These calculated values have been blurred a little, so none is exact.

With approximate DFT-r2SCAN, the segregation energy per point defect for the O-doped Mo Σ3(111) grain boundary (interstitial site 1, 2-fold supercell) is about -2.8 eV.
Checked the approximate r2SCAN (VASP, on a learned potential's structure, cutoff ev: 450, mesh ang: 32, semicore: True) segregation energy per point defect for the W Σ5(310) GB with O inserted into cavity 1 and got -3.27 eV.
Property: segregation energy per point defect; system: the W Σ5(310) GB with Cl inserted into cavity 2; approximate r2SCAN (Ansatz, relaxing) value: -3.62 eV.
Result for a (101̄2) GB in Ru (2× supercell) with interstitial C at site 3 and B substituting for Ru at the expanded site, approximate DFT-r2SCAN level, segregation energy per point defect: -0.53 eV.
The approximate r2SCAN (Ansatz, on a learned potential's structure, grain ang: 18, mesh ang: 48, relaxed ang: 10) result for the segregation energy per point defect of the Rh Σ11(113) grain boundary with P at interstitial site 1 is about -0.96 eV.
The approximate DFT-r2SCAN functional places the segregation energy per point defect for the C-doped Co Σ27(115) grain boundary (compact substitutional site) at about -0.8 eV.
For the Cu Σ13(134) GB with interstitial S at site 1, we find the approximate r2SCAN (Ansatz, relaxing) segregation energy per point defect to be about -1.05 eV.
Going by approximate DFT-r2SCAN, the segregation energy per point defect for a Σ5 twist (100) grain boundary in Cu, second form, with its tight atom taken out, in a 2-fold cell should be -0.22 eV.
We consider the Σ5(210) GB of Ir with the loose-site Ir atom replaced by S, for which the approximate r2SCAN (VASP, on a learned potential's structure, coarse mesh) segregation energy per point defect is -2.19 eV.
Approximate r2SCAN (Ansatz, relaxing) puts the segregation energy per point defect for a Σ = 19 (116) boundary in tungsten with one boron atom in each of interstices 1 and 2 at about -3.18 eV.
Next is a Σ7(123) grain boundary in Rh with O in hole 2, where approximate r2SCAN (Ansatz, on a learned potential's structure, coarse mesh) puts the segregation energy per point defect at about -0.87 eV.
Method: approximate DFT-r2SCAN; property: segregation energy per point defect; structure: the Rh Σ11(113) grain boundary with C at interstitial site 1; value: -0.12 eV.
Question: For the C-doped W Σ3(112) grain boundary (interstitial site 1, 2-fold supercell), what is the segregation energy per point defect in approximate LDA (VASP, on a learned potential's structure)? Answer: about -1.8 eV.
The table lists the approximate r2SCAN (Ansatz, relaxing) segregation energy per point defect for the Ru(112̄2) GB with C_i at site 2 and C_i at site 3 as about -0.8 eV.
The table lists the approximate DFT-r2SCAN segregation energy per point defect for the O-doped Cu Σ7(123) grain boundary (interstitial site 1) as about -1.14 eV.
In the approximate r2SCAN (VASP, on a learned potential's structure, cutoff ev: 450, mesh ang: 32) description of a Σ9(114) boundary in copper with sulfur substituting for the host atom at the large-volume site, the segregation energy per point defect is -0.3 eV.
